Source of all values: a machine-learned model estimating the named method's output, not calculations or measurements. Some random noise has been added.

Based on ML-estimated r2SCAN+rVV10, the impurity-modified work of separation for Cu(111) on Ti2N(111) (anti-rutile structure) with Cl at a dose of 3.1e14 cm^-2 where the two meet (remark: this method has passed no lab check, and failed one on pairs that react) is estimated at about 0.8 J/m².
Note that the ML-estimated r2SCAN+rVV10 relaxed separation work for an overlayer of Ru(0001) on BaO-ended BaSnO3(001) (cubic perovskite structure) with an amount of O equivalent to 0.59 ML at the buried interface (remark: this method failed a lab check: a work of adhesion's change between two substrates) is 0.5 J/m2.
The ML-estimated r2SCAN functional places the relaxed separation energy per unit area for Ir(111) on ZnAl2O4(001) (spinel structure) with S impurities at 9.2e14 cm⁻² trapped beneath the film (remark: not checked against measurements) at 0.0 J/m².
The short answer is that the ML-estimated r2SCAN+rVV10 work of separation for Os(0001) bonded to C54-type TiSi2(010) with O at a coverage of 0.54 ML in between (remark: this method has passed no lab check, and failed one on pairs that react) is 2.0 J/m2.
For Pb(111) in contact with rock salt-type MgO(110) across an interface containing a sheet density of 1.1e15 N atoms per cm² (remark: this method failed a lab check: a work of adhesion's change between two substrates), the ML-estimated r2SCAN+rVV10 relaxed adhesion energy (work per area to split the interface, minimized over which surface keeps the impurity) is 0.3 J/m2.
Based on ML-estimated r2SCAN, the work of adhesion (energy per area to part the interface into relaxed surfaces, leaving the impurity where the energy is lower) for the Sn(100)-on-polar orthorhombic hafnia-type ZrO2(110) interface carrying S impurities at 8.1e14 cm⁻² (remark: not checked against measurements) is estimated at 0.61 J/m².
For a system consisting of Ta(110) deposited over Si impurities at 7.9e14 cm⁻² on B-type pentoxide-type Nb2O5(111) (remark: this method failed a lab check: a work of adhesion's change between two substrates), the ML-estimated r2SCAN+rVV10 separation energy per unit area (after relaxation, impurity kept on the side that minimizes the energy) is about 1.2 J/m2.
Applied to a film of Rh(001) on orthorhombic perovskite-type LaScO3(100) with O at a coverage of 1.08 ML at the interface (remark: not checked against measurements), ML-estimated r2SCAN gives the interfacial work of separation as 1.0 J/m².
For Ta(110) on In2O3(110) (bixbyite structure) with an amount of S equivalent to 2/3 ML between them (remark: not checked against measurements), the ML-estimated r2SCAN relaxed separation work is about 0.9 J/m2.
We consider the Ag(111)/Ti-ended 211 MAX-type Ti2SC(0001) junction incorporating 11.3 H atoms per square nanometre (remark: not checked against measurements), for which the ML-estimated r2SCAN film-substrate work of separation (including relaxation, with the impurity remaining on the surface where it is more stable) is 1.18 J/m2.
In the ML-estimated r2SCAN+rVV10 description of an interface holding Si at a coverage of 0.41 ML between Os(0001) and ZrO2-ended cubic perovskite-type BaZrO3(001) (remark: this method failed a lab check: a work of adhesion's change between two substrates), the relaxed work of adhesion is 1.42 J/m2.
Applied to Cd(0001) on TiO2-ended cubic perovskite-type BaTiO3(001) with H at an areal density of 11.6 nm^-2 trapped beneath the film (remark: this method failed a lab check: a work of adhesion's change between two substrates), ML-estimated r2SCAN+rVV10 gives the relaxed separation work as about 0.52 J/m².
For the interface between Cu(001) and MoB(112) (α-MoB structure) containing H at an areal density of 14.3 nm^-2 (remark: not checked against measurements), the impurity-modified work of separation at the ML-estimated r2SCAN level of theory is 1.5 J/m².
